Estimates, from a fitted model

Columns: ML-estimated band gap [eV]; ML-estimated electronic permittivity
AuSBr | 1.88 6.4
K₀.₃Na₀.₇Ag₂PS₄ | 2.87 5.3
Ca(MgP)2 | 2.15 7.1
BeZnS₂ (beryllium zinc sulfide) | 4.36 5.1
Cd0.12Ca0.88O | 5.47 3.58
Sr₄HfN₄ (strontium hafnium nitride) | 1.68 5.3
RbGdS₃O₈ | 4.79 2.98
La0.02YAg3P1.98S8 | 2.56 5.8
Sb1.86Ga0.14Se3 | 1.06 15.1
CaY2O4 | 5.65 3.83
Sn₀.₄₆Ge₀.₄₆Se (#187) | 0.95 13.1
Cs₂Gd₂Sb₂Se₉ | 1.46 7.2
Al₀.₇₅In₀.₂₅P (aluminum indium phosphide) | 2.40 7.7
RbSmCdTe₃ (rubidium samarium cadmium telluride) | 1.75 6.5
TlHoSeS | 1.73 7.3
BeAs₂N₄ | 3.65 4.64